| Compound | Space group | Theory | Result |
|---|---|---|---|
| Ti2Ni2Ir2ZnIn | P-4m2, tetragonal | ML-r2SCAN | E_form (SOC) -0.5 eV atom⁻¹ |
| YbZrNi6Ge2Ru4 | P4/mmm, tetragonal | ML-r2SCAN | reflectance at a wavelength of 633 nm 61 % |